Rough figures, taken from calculations and perturbed at random

With approximate HSE06, we obtain for the vacancy-H pair (V_O–H_i) in m-ZrO2 a pairing energy (energy cost of separating the pair) for V_O (q = -1) + H_i (q = -1) -> (V_O-H_i) (q = -2) of 0.33 eV.